Rough figures, taken from calculations and perturbed at random.

Question: For the vacancy–P complex (V_O–P_Si) in zircon-type HfO4Si, what is the ε(3+/1+) − Ev in approximate HSE06 hybrid DFT? Answer: about 2.11 eV.
Question: For the Li–vacancy complex (Li_i–V_Hf) in monoclinic HfO2 (remark: the host may rearrange around v_Hf–Li_i(0); the host may rearrange around v_Hf(0)), what is the binding energy of the complex (neutral defects, energy cost of separating the pair) in approximate HSE06 hybrid DFT? Answer: 5.9 eV.
Approximate r2SCAN meta-GGA | Bi substituting for As at the Al0.25Ga0.75As/GaAs(001) heterointerface (0.78·10¹⁴ at./cm²) | energy of segregation to the interface from within GaAs | about 0.0 eV
Turning to Ge migration by the vacancy mechanism in Co (P63/mmc, hcp, on Co's site, paired with a vacancy of Co), the approximate r2SCAN meta-GGA energy of the highest saddle point for an impurity jump amounts to 0.4 eV.
The p-type barrier height for CuAl on CdSe(10-10) (remark: this method failed its lab check), according to approximate r²SCAN with HSE06 band edges, is about 1.4 eV.
For reference, the approximate r2SCAN meta-GGA metastable ε(6+/5+) − Ev for C on O's site next to Ge on Ga's site in beta-Ga2O3 (C2/m) (remark: C_O–Ge_Ga(+5) may not be converged; the host may rearrange around C_O–Ge_Ga(+5)) is about -0.46 eV.
We consider the 2D heterostructure SnS2/ZrSSe (remark: this method failed a lab check: barrier for holes), for which the approximate r²SCAN+rVV10 with HSE06 band edges hole barrier from ZrSSe into SnS2 is 0.35 eV.
Our approximate r²SCAN+rVV10 with HSE06 band edges estimate of the hole barrier from MgF2 into LiNbO3 for LiNbO3(11-20) [R3c] with a MgF2(100) [P42/mnm] overlayer is about -1.9 eV.
According to approximate HSE06 hybrid DFT, the energy of the highest saddle point for an impurity jump for diffusion of S-site Se via S vacancies in zinc-blende SZn (neutral charge state) (remark: The r2SCAN search in 64 sites also met a path whose top is at only about 2.9 eV; The lowest form's or the saddle's largest moves, in the smaller cell and then in HSE06, add up to over 0.8 Å, so HSE06's value is less sure) equals about 2.69 eV.
